Learned estimates of DFT results for known or invented materials (not simulated directly)

According to ML-r2SCAN with HSE06's shift, amorphous S49Al27Sc15B9 oxynitride with 16% N (remark: a learned potential made the glass; this method failed a lab check) has an estimated Tauc-plot optical bandgap of 5.04 eV.
According to ML-r2SCAN with HSE06's shift, a-Ta20.7W11.1O34.1N34.1 (remark: a learned potential made the glass; this method failed a lab check) has an estimated Tauc-plot optical bandgap of 3.03 eV.
According to ML-r2SCAN with HSE06's shift, a-(Nb0.54Ta0.46)2O5 (remark: a learned potential made the glass; this method failed a lab check) has an estimated Tauc-plot optical bandgap of 4.26 eV.
According to ML-r2SCAN with HSE06's shift, amorphous Zr oxynitride with 39% N (remark: a learned potential made the glass; this method failed a lab check) has an estimated Tauc-plot optical bandgap of 3.15 eV.
According to ML-r2SCAN with HSE06's shift, a-Al32.7La9.2O48.2N9.9 (remark: a learned potential made the glass; this method failed a lab check) has an estimated Tauc-plot optical bandgap of 4.91 eV.
According to ML-r2SCAN with HSE06's shift, In0.56Ga0.3Ge0.14Ox glass (remark: a learned potential made the glass; this method failed a lab check) has an estimated Tauc-plot optical bandgap of 2.49 eV.
According to ML-r2SCAN with HSE06's shift, amorphous Sn43Te31Zn13Al13 oxide (remark: a learned potential made the glass; this method failed a lab check) has an estimated Tauc-plot optical bandgap of 3.16 eV.
According to ML-r2SCAN with HSE06's shift, amorphous Zr79Zn21 oxide (remark: a learned potential made the glass; this method failed a lab check) has an estimated Tauc-plot optical bandgap of 5.05 eV.
According to ML-r2SCAN with HSE06's shift, amorphous Zr74Ge20Te6 oxide (remark: a learned potential made the glass; this method failed a lab check) has an estimated Tauc-plot optical bandgap of 4.80 eV.
According to ML-r2SCAN with HSE06's shift, a-Sc-Zr-O (cation ratio Sc:Zr = 89:11) (remark: a learned potential made the glass; this method failed a lab check) has an estimated Tauc-plot optical bandgap of 5.32 eV.
At the ML-r2SCAN with HSE06's shift level, a-Hf-Y-Sr-O (cation ratio Hf:Y:Sr = 78:17:5) (remark: a learned potential made the glass; this method failed a lab check) shows an estimated Tauc-plot optical bandgap of 5.52 eV.
At the ML-r2SCAN with HSE06's shift level, a-Si19.9Al8.5Zr6.3Hf2.2O50.5N12.6 (remark: a learned potential made the glass; this method failed a lab check) shows an estimated Tauc-plot optical bandgap of 4.41 eV.